Estimates for ideal, clean interfaces

Calculations on a film of orthorhombic V<sub>3</sub>B<sub>4</sub> (001) on rhombohedral RbDyS<sub>2</sub> (0001) with ML-r2SCAN+rVV10 (remark: this method failed a lab check: work of separation) yield an ideal work of separation of 0.38 J/m2.